1. InSCl [F4̄3m]: ML-r2SCAN+rVV10 mean electron effective mass 0.29 electron masses
2. Mg₂Sc₂Se₅ [C222]: ML-r2SCAN+rVV10 mean electron effective mass 0.71 electron masses